Estimated by a model fitted to DFT

We ran surrogate r2SCAN+rVV10 on PtGe2(101) with a MoB(001) overlayer and found that its work of separation (WoS) is 2.76 J/m2.
When I-42d ZnSnAs2(100) on R-3m NaInSe2(10-14) is calculated with surrogate r2SCAN+rVV10, the work of separation (WoS) is 0.65 J/m2.